At the ML-r2SCAN level, FeBa on amorphous Al2O3 with 4.5 O/nm² between them (remark: a learned potential made the glass; this method failed a lab check) shows an effective gate work function φ_m,eff of 3.2 eV.
According to ML-r2SCAN, a-HfO2 with a crystalline Ru3Zr overlayer (remark: a learned potential made the glass; this method failed a lab check) has an effective gate work function φ_m,eff of 4.1 eV.
At the ML-r2SCAN level, a-ZrO2 with a crystalline CrRe overlayer (remark: a learned potential made the glass; this method failed a lab check) shows an effective gate work function φ_m,eff of 4.1 eV.
At the ML-r2SCAN level, a-ZrO2 with a Be3Tl overlayer, interfacial oxygen 4.5 nm⁻² (remark: a learned potential made the glass; this method failed a lab check) shows an effective gate work function φ_m,eff of 3.6 eV.